These calculated values have been blurred a little, so none is exact.

According to approximate r²SCAN with hybrid band edges, the conduction-band offset ΔEc (insulator minus the semiconductor) for an a-B₀.₉P₀.₁O₁.₆ gate dielectric on Ge₇Sn (remark: a learned potential made the glass; this method failed its lab check) equals about 4.57 eV.
Evaluating the electron injection barrier for c-BN (110) with a MgIn overlayer (remark: this method failed its lab check) with approximate r²SCAN with HSE06 band edges gives 2.5 eV.
For the Ag (001)/CaTiO₃ (100) (orthorhombic perovskite type) interface, the electron injection barrier at the approximate r²SCAN+rVV10 with HSE06 band edges level of theory is 0.48 eV.
For the electron injection barrier for InGaAs₂ (001) with a V₂B₃ overlayer (remark: this method failed its lab check), the approximate r²SCAN with HSE06 band edges value is about -0.82 eV.
Density functional theory with approximate r²SCAN with HSE06 band edges puts the electron injection barrier for ZnS (001) with a MgLa overlayer (remark: this method failed its lab check) at 0.56 eV.
With exchange and correlation described by approximate r²SCAN with hybrid band edges, the conduction-band offset ΔEc (insulator minus the semiconductor) for amorphous Al0.8Si0.2O1.37N0.15 on GaAs (remark: a learned potential made the glass; this method failed its lab check) is about 2.28 eV.
The value we adopt for the approximate r²SCAN with HSE06 band edges electron injection barrier of In on AlP(110) (remark: this method failed a lab check: a barrier's change between two contacts on one III–V crystal; this method failed a lab check: a barrier's change between two nitrides or other such compounds on Si or Ge) is 1.1 eV.
Using approximate r²SCAN+rVV10 with HSE06 band edges, we find that the electron injection barrier for Cu(111) on LiGaO2(010) (β-NaFeO2 structure) is about 1.41 eV.
In this work, the electron injection barrier for α-Ga₂O₃ (0001) with an Y₅Ge₃ overlayer (remark: this method failed its lab check) at the approximate r²SCAN with HSE06 band edges level is 0.07 eV.
The electron injection barrier that approximate r²SCAN+rVV10 with HSE06 band edges assigns to a film of β-Co (111) on tetragonal PbTiO₃ (100) (remark: this method failed a lab check: a barrier's change between two metals on one substrate) is 0.61 eV.
With the approximate r²SCAN+rVV10 with HSE06 band edges functional, the electron injection barrier for a film of NaCl-type PaN (110) on orthorhombic LaLuO₃ (001) (remark: this method failed a lab check: a barrier's change between two metals on one substrate) works out to about 2.83 eV.
Approximate r²SCAN with HSE06 band edges puts the electron injection barrier for TiCu on CdS(0001) (remark: this method failed its lab check) at -0.29 eV.
